Output of a DFT surrogate for materials that may not exist

With ML-r²SCAN, we obtain for the (20-21) surface of Cr2Ir3Ge (space group P63/mmc) a surface energy σ of 2.1 J m⁻².
With ML-r2SCAN+rVV10, we obtain for (BF3)3(OF2)2 (110) (space group C2) a surface energy σ of 0.1 J m⁻².
Calculations on the (0001) surface of BaSiTeO6 (space group P6322) with ML-r²SCAN yield a surface energy σ of 1.0 J m⁻².
With ML-GGA-PBEsol, we obtain for CaScGe (001) (space group P4/nmm) a surface energy σ of 0.5 J m⁻².